Predictions of a model fitted to DFT for materials that may not exist.

When the neutral Ni vacancy in FeNi₄Zn₅ (P4/mmm, tetragonal) (Ni-rich) is calculated with ML-r2SCAN, the E_f is 0.91 eV.
We ran ML-r2SCAN on the neutral Sb vacancy in Lu₄FeSb₂O₁₀ (Pbcm, orthorhombic) (Sb-rich) and found that its E_f is 1.29 eV.
We ran ML-r2SCAN on the neutral O vacancy in ZrP₂O₇ (P2₁, monoclinic) (O-rich) and found that its E_f is 4.59 eV.
We ran ML-r2SCAN on a neutral O vacancy in Li2NiTiO4 (P4122) (O-rich) and found that its E_f is 5.49 eV.
We ran ML-r2SCAN+rVV10 on the neutral Na vacancy in Na₇Al₁₄Cd₁₄As₅Se₃₁ (P4/mmm, tetragonal) (Na-rich) and found that its E_f is 2.30 eV.
When a neutral Ca vacancy in CaCu2O4 (I41/a) (Ca-rich) is calculated with ML-r2SCAN, the E_f is 10.63 eV.
We ran ML-r2SCAN on the neutral Tb vacancy in Tb₂Al (P6₃/mmc, hexagonal) (Tb-rich) and found that its E_f is 1.61 eV.
When a neutral Te vacancy in Cs2Mg3Te4 (Ibam) (Te-rich) is calculated with ML-r2SCAN+rVV10, the E_f is 3.74 eV.
We ran ML-r2SCAN on a neutral N vacancy in SrCa2Al2N4 (Pnna) (N-rich) and found that its E_f is 4.47 eV.
We ran ML-r2SCAN+rVV10 on the neutral Si vacancy in WSiS₄ (Amm2, orthorhombic) (Si-rich) and found that its E_f is 3.94 eV.
When the neutral Sn vacancy in TaTi₂Sn₉ (I4/mmm, tetragonal) (Sn-rich) is calculated with ML-r2SCAN, the E_f is 0.38 eV.
When the neutral Ag vacancy in AgCu₂AlTe₄ (I4̄, tetragonal) (Ag-rich) is calculated with ML-r2SCAN+rVV10, the E_f is 0.78 eV.
We ran ML-r2SCAN on a neutral Na vacancy in NaAuIn4 (Cm) (Na-rich) and found that its E_f is 0.96 eV.
When the neutral Mg vacancy in Mn₂MgO₃ (Pmmn, orthorhombic) (Mg-rich) is calculated with ML-r2SCAN, the E_f is 4.57 eV.
We ran ML-r2SCAN+rVV10 on the neutral Cd vacancy in ordered Cd₁.₅Zn₃.₅I₈ (P2₁/m, monoclinic) (Cd-rich) and found that its E_f is 0.21 eV.
When the neutral O vacancy in Ba₂RuWO₆ (I4/m, tetragonal) (O-rich) is calculated with ML-r2SCAN, the E_f is 4.81 eV.
When the neutral O vacancy in CuCa₂NbO₆ (P1, triclinic) (O-rich) is calculated with ML-r2SCAN, the E_f is 1.29 eV.
We ran ML-r2SCAN on the neutral Ag vacancy in YbAgSn (P6̄m2, hexagonal) (Ag-rich) and found that its E_f is 0.84 eV.
When the neutral Fe vacancy in Fe₃CoSi₄ (R3, rhombohedral) (Fe-rich) is calculated with ML-r2SCAN, the E_f is 1.24 eV.
We ran ML-r2SCAN on a neutral Pb vacancy in Pb2HfTiO6 (I4mm) (Pb-rich) and found that its E_f is 4.16 eV.
When the neutral Ac vacancy in Ac₂CuO₄ (I4/mmm, tetragonal) (Ac-rich) is calculated with ML-r2SCAN, the E_f is 11.42 eV.
When the neutral Zn vacancy in Pt₉ZnSb₂ (P4/mmm, tetragonal) (Zn-rich) is calculated with ML-r2SCAN, the E_f is 1.69 eV.
We ran ML-r2SCAN on the neutral Th vacancy in ThMnB₄ (Cmmm, orthorhombic) (Th-rich) and found that its E_f is 4.29 eV.
When the neutral Sr vacancy in SrDy₂Te₄ (Pnma, orthorhombic) (Sr-rich) is calculated with ML-r2SCAN+rVV10, the E_f is 5.29 eV.